These calculated values have been blurred a little, so none is exact.

Turning to As on C's site next to N on C's site in C (Fd-3m), the approximate DFT-HSE06 E_b (positive means attraction) for neutral defects amounts to about 2.94 eV.
The E_b (positive means attraction) for neutral defects that approximate DFT-HSE06 assigns to a defect pair of Sr replacing Zr and F replacing O in baddeleyite (ZrO2) (remark: the host may rearrange around Sr_Zr(0)) is about 4.30 eV.
According to approximate DFT-HSE06, the E_b (positive means attraction) for neutral defects for a defect pair of H in an interstitial position and Sc replacing Si in 4H-SiC equals about 3.43 eV.
Turning to a defect pair of F replacing O and F replacing O in α-Al2O3, the approximate DFT-HSE06 E_b (positive means attraction) for neutral defects amounts to about 2.89 eV.
If you need the E_b (positive means attraction) for neutral defects for a defect pair of Sr replacing Zr and Cl replacing O in m-ZrO2 (remark: the host may rearrange around Sr_Zr(0)), approximate DFT-HSE06 gives about 4.3 eV.
Result for a defect pair of Y replacing Ti and Mg replacing Ti in anatase TiO2 (remark: the host may rearrange around Mg_Ti–Y_Ti(0)), approximate DFT-HSE06 level, E_b (positive means attraction) for neutral defects: 1.32 eV.
With approximate DFT-HSE06, the E_b (positive means attraction) for neutral defects for a defect pair of Zn replacing Ga and Cl replacing O in β-Ga2O3 (#12) is 4.35 eV.
For a defect pair of Zn replacing Al and Y replacing Al in alpha-Al2O3, we find the approximate DFT-HSE06 E_b (positive means attraction) for neutral defects to be about 0.83 eV.
With approximate DFT-HSE06, the E_b (positive means attraction) for neutral defects for a defect pair of interstitial O and Zr replacing In in bixbyite In2O3 is about 0.70 eV.
Here the E_b (positive means attraction) for neutral defects for C on As's site next to Mg on Ga's site in zinc-blende GaAs (F-43m) is given by approximate DFT-HSE06 as about 0.13 eV.
Question: For a defect pair of a missing O atom and Al replacing Ti in anatase TiO2 (#141), what is the E_b (positive means attraction) for neutral defects in approximate DFT-HSE06? Answer: about 3.47 eV.
The entry for a defect pair of Y replacing Al and N replacing O in alpha-Al2O3 (#167) records the approximate DFT-HSE06 E_b (positive means attraction) for neutral defects as about 0.4 eV.
We report the approximate DFT-HSE06 E_b (positive means attraction) for neutral defects for a defect pair of Si replacing As and C replacing As in zinc-blende BAs as -0.28 eV.
For a vacancy of Ga next to a vacancy of Sb in zinc-blende GaSb (F-43m) (remark: v_Sb can rearrange into a lower defect), we find the approximate DFT-HSE06 E_b (positive means attraction) for neutral defects to be about 2.59 eV.
